Calculated results with some random noise added

silicon, nearest-neighbor pair of a fluorine interstitial and interstitial fluorine; approximate HSE06; binding energy with pair and constituents neutral 1.49 eV
rock-salt MgO, Ga_Mg-Na_Mg complex; approximate HSE06; pair binding energy for a Fermi level at mid-gap 0.59 eV